Properties predicted by machine learning:

## LaNi5As (P63/mmc), neutral La vacancy, in the lanthanum-rich limit
ML-r2SCAN results
defect formation energy: 3.68 eV